formula  symmetry  system  method  remark  result
K2HgCl4·H2O  Pbam  -  ML-r²SCAN  -  shear modulus 8 GPa
SbBiO3  P2_1/c, #14  Bi self-interstitial, at the chemical potential limit most favorable to the defect  ML-r2SCAN+rVV10 with HSE06 band edges  further charges may be stable  formation energy with Fermi level in mid gap 3.1 eV
Sr2FeO3F  P4/nmm  (100) surface, from the bulk band edges  ML-r2SCAN+U  -  ionization potential 4.1 eV
(11-22)-oriented TiTaGaC surface  P-6m2, #187  -  ML-RPBE  -  adsorption energy of OH by RPBE -1.8 eV